Within ML-HSE06 + spin-orbit coupling, the Ga0.1875In0.8125As–Al0.5Ga0.5As0.5625Sb0.4375 heterointerface, pseudomorphic on GaSb(110) (remark: this method failed a lab check) is found to have a VBM of In0.8125Ga0.1875As relative to Al0.5Ga0.5As0.5625Sb0.4375 of -0.2 eV.

the Cd0.625Zn0.375Se–In0.1875Al0.3125Ga0.5As heterointerface, pseudomorphic on Ge(001) was studied in ML-HSE06 + spin-orbit coupling (remark: this method failed a lab check), where its VBM of Zn0.375Cd0.625Se relative to In0.1875Al0.3125Ga0.5As equals -0.6 eV.

InAs/In0.5625Al0.4375As0.1875Sb0.8125 on GaSb(001) was studied in ML-HSE06 + spin-orbit coupling (remark: this method failed a lab check), where its VBM of InAs relative to In0.5625Al0.4375As0.1875Sb0.8125 equals -0.5 eV.

the GaSb–In0.25Ga0.75As0.6875Sb0.3125 heterointerface, pseudomorphic on GaAs(001) was studied in ML-HSE06 + spin-orbit coupling (remark: this method failed a lab check), where its VBM of GaSb relative to In0.25Ga0.75As0.6875Sb0.3125 equals 0.6 eV.

Within ML-HSE06 + spin-orbit coupling, the In0.375Al0.1875Ga0.4375As–Al0.25In0.75P heterointerface, pseudomorphic on Ge(001) (remark: this method failed a lab check) is found to have a VBM of In0.375Al0.1875Ga0.4375As relative to In0.75Al0.25P of 0.6 eV.

Within ML-HSE06 + spin-orbit coupling, the GaAs–In0.5Al0.5As0.5P0.5 heterointerface, pseudomorphic on In0.6875Al0.3125As(001) (remark: this method failed a lab check) is found to have a VBM of GaAs relative to In0.5Al0.5As0.5P0.5 of 0.6 eV.

the InAs–Ga0.5625Al0.4375As heterointerface, pseudomorphic on InAs0.4375P0.5625(110) was studied in ML-HSE06 + spin-orbit coupling (remark: this method failed a lab check), where its VBM of InAs relative to Al0.4375Ga0.5625As equals 0.1 eV.

Within ML-HSE06 + spin-orbit coupling, the In0.25Ga0.75As0.25Sb0.75–Al0.625Ga0.375As0.4375Sb0.5625 heterointerface, pseudomorphic on GaSb(001) (remark: this method failed a lab check) is found to have a VBM of In0.25Ga0.75As0.25Sb0.75 relative to Al0.625Ga0.375As0.4375Sb0.5625 of 0.3 eV.

the Ga0.25In0.75P–AlSb heterointerface, pseudomorphic on InAs(001) was studied in ML-HSE06 + spin-orbit coupling (remark: this method failed a lab check), where its VBM of In0.75Ga0.25P relative to AlSb equals -0.4 eV.

Al0.75Ga0.25N/In0.1875Al0.375Ga0.4375N on GaN(0001) was studied in ML-HSE06 + spin-orbit coupling (remark: this method failed a lab check), where its VBM of Al0.75Ga0.25N relative to In0.1875Al0.375Ga0.4375N equals -0.4 eV.

Within ML-HSE06 + spin-orbit coupling, the Al0.375In0.625As–Ga0.625In0.375As heterointerface, pseudomorphic on InP(001) (remark: this method failed a lab check) is found to have a VBM of In0.625Al0.375As relative to In0.375Ga0.625As of -0.2 eV.

Within ML-HSE06 + spin-orbit coupling, In0.9375Al0.0625As/MgSe on InP(001) (remark: this method failed a lab check) is found to have a VBM of In0.9375Al0.0625As relative to MgSe of 1.9 eV.